Estimates from a network trained on simulations for materials that may not exist.

Formula  Space group  Functional  Rms Fermi velocity [×10⁵ m/s]
Ta2Al3Si3  P2_1/c, no. 14  ML-r2SCAN meta-GGA  4.08
Ca5Ru2N6  C2/c  ML-r2SCAN meta-GGA  1.32
TaAl5  R-3c  ML-r2SCAN meta-GGA  5.60
Y2Pd6B  R-3m  ML-r2SCAN meta-GGA  5.04